| crystal | symmetry | case | method | remark | result |
|---|---|---|---|---|---|
| Cs₄AuBr₃ (cesium gold bromide) | Cmmm, No. 65 | - | ML-hybrid DFT (HSE06) | - | predicted band gap 4.1 eV |
| LaTl2SbS4 | P1 | - | ML-hybrid DFT (HSE06) | - | electronic permittivity 7.7 |
| LiRhRu2Si4 | Pmn21 | - | ML-DFT (r2SCAN) | - | predicted band gap 0.0 eV |
| K₅Ti₂Ni₅Te₄ (potassium titanium nickel telluride) | R3m, No. 160 | (0001)-oriented surface | ML-DFT (r2SCAN) | - | adsorption energy of OH by r2SCAN -1.2 eV |
| Ti3Co4Si3Pd4N5 | R3m | - | ML-DFT (r2SCAN) | - | energy of formation -0.8 eV per atom |
| Lu₂WO₆ (lutetium tungsten oxide) | C2/c, No. 15 | - | ML-DFT (r2SCAN) | - | shear modulus 66 GPa |
| Cs₂AgBi₃Te₆ (cesium silver bismuth telluride) | C2/c, No. 15 | temperature: 300 | ML-r2SCAN+rVV10 | - | mean lattice thermal conductivity with one isotope of each element at 300 K by the Boltzmann equation in r2SCAN 0.4 W/(m K) |
| Mg₃BiSb (magnesium bismuth antimonide) | P3m1, No. 156 | - | ML-r2SCAN+rVV10 | - | static permittivity 28 |
| amorphous Si79Tc21 oxynitride with 29% N | - | - | ML-DFT (r2SCAN) | a learned potential made the glass | predicted gap with tail states 2.1 eV |
| Ca₂SiO₄(010) with a cubic ZrO₂(110) overlayer | - | - | ML-r2SCAN+rVV10 with HSE06 band edges | - | valence offset (film less substrate) 0.4 eV |
| HfCo₃Si₂ (hafnium cobalt silicide) | Pmmn, No. 59 | - | ML-DFT (r2SCAN) | - | predicted band gap 0.0 eV |
| amorphous Sb33Ge20S47 | - | - | ML-r2SCAN+D3 | a learned potential made the glass | formation energy -0.1 eV/atom |
| (10-14) SrHf(BO₃)₂ surface | R-3, No. 148 | - | an ML model of the study of adsorption in HSE06+D4 (starting from r2SCAN's structures) | - | adsorption energy of CO by HSE06+D4 -0.3 eV |
| Nb-Ga compound NbGa₃ | P2₁/m, No. 11 | - | ML-r2SCAN+rVV10 | - | shear modulus 89 GPa |
| Mg₅CdSb₄ (magnesium cadmium antimonide) | P3m1, No. 156 | - | ML-DFT (r2SCAN) | - | predicted band gap 0.5 eV |
| Ba-In compound Ba₇In₅ | C2/m, No. 12 | (311)-oriented surface | ML-DFT (r2SCAN) | - | surface energy 0.4 J/m² |